Li on Ca's site in CaAl2O(BO3)2 (R-3c) was studied in ML-r²SCAN with HSE06 band edges (remark: further charges may be stable), where its transition level above valence band (0/-1) equals 1.81 eV.